Surrogate-model predictions

Calculations on the 1NN complex of the Ta-on-Zr substitution with a single Cr interstitial in HfZrO4 (space group Pc) (an ordered alloy) with ML-HSE06 (remark: shallow levels aren't counted) yield a -2/-3 transition level relative to the CBM (downward) of 0.34 eV. With surrogate HSE06, we obtain for the Zn_Si-V_O complex in α-quartz SiO2 a binding energy for Zn_Si(0) + v_O(+2) → Zn_Si–v_O(+2) of 2.53 eV. With ML-estimated HSE06, we obtain for the Si_O-O_i pair in monoclinic HfO2 a binding energy (positive if they attract) (Fermi level at mid-gap) of 4.47 eV. With ML-estimated HSE06, we obtain for the Nb-on-Al substitution as a nearest neighbour of one Mg atom in place of a host Al atom in θ-Al2O3 a binding energy of the pair in charge state +1 of 1.1 eV. With surrogate HSE06, we obtain for H at an interstitial site paired with interstitial Li at nearest-neighbour distance in β-Ga2O3 a binding energy (positive if they attract) (Fermi level at the conduction band's bottom) of 0.03 eV. With surrogate HSE06, we obtain for a vacancy of S next to interstitial Cu in zinc-blende ZnS a charge-neutral pair binding energy of 1.71 eV. Calculations on a single Se atom replacing O and the Fe_i defect on neighbouring sites in crystalline InGaZnO4, with Ga and Zn ordered in rows with ML-HSE06 (remark: shallow levels aren't counted) yield a E(+3/+2) − E_VBM of 0.67 eV. With ML-predicted HSE06, we obtain for F on Ge's site next to interstitial K in zinc-blende SiGe (space group F-43m) (an ordered alloy) (remark: shallow levels aren't counted) a -1/-2 transition level relative to the CBM (downward) of 0.02 eV.